| Formula | Theory | Interface energy [J/m²] |
|---|---|---|
| Ca2N/6H-SiC(0001) interface | ML-DFT (r2SCAN) | 1.1 |
| TiAl on β-Ga2O3(100) | ML-DFT (r2SCAN) | -2.9 |
| Hf2Au/CdSe(0001) interface | ML-DFT (r2SCAN) | -0.1 |
| ZrNi2Ga/AlGaN2(000-1) interface | ML-DFT (r2SCAN) | 0.5 |
| NbN/InAlP2(110) interface | ML-DFT (r2SCAN) | 0.6 |
| TiIr/GaP(110) interface | ML-DFT (r2SCAN) | 0.6 |
| Mo3Si/AlGaSb2(001) interface | ML-DFT (r2SCAN) | 1.5 |
| Pb on AlGaSb2(110) | ML-DFT (r2SCAN) | 0.5 |
| PdCu/GaP(110) interface | ML-DFT (r2SCAN) | 0.1 |
| CaBi2/AlP(001) interface | ML-DFT (r2SCAN) | 0.1 |
| Pd/In2AsP(110) interface | ML-DFT (r2SCAN) | -1.8 |
| ReSi/GaAs(110) interface | ML-DFT (r2SCAN) | 1.6 |
| TiS on Cd2SeTe(001) | ML-DFT (r2SCAN) | 0.4 |
| AuAl2/InAlP2(001) interface | ML-DFT (r2SCAN) | 0.8 |
| PdH on AlGaAs2(110) | ML-DFT (r2SCAN) | -0.2 |
| VNi3 on GaN(10-10) | ML-DFT (r2SCAN) | 1.8 |
| PdSn3 on Ge(110) | ML-DFT (r2SCAN) | 0.6 |
| Zr2Cu/AlN(10-10) interface | ML-DFT (r2SCAN) | 1.4 |
| ErGa3/4H-SiC(0001) interface | ML-DFT (r2SCAN) | 1.4 |
| MgAu/InP(110) interface | ML-DFT (r2SCAN) | 0.6 |
| CuTe on GaN(10-10) | ML-DFT (r2SCAN) | 1.6 |
| MgEr/ZnO(000-1) interface | ML-DFT (r2SCAN) | -7.1 |
| LaSi2/N-terminated diamond(111) interface | ML-DFT (r2SCAN) | 3.5 |
| Ti3SiC2/H-terminated diamond(110) interface | ML-DFT (r2SCAN) | -0.1 |